Estimated by a model fitted to DFT

[ML-r2SCAN+rVV10] trigonal ZrTe2(0001) covered by tetragonal Ti5Si4(100): work of separation = 1.43 J/m²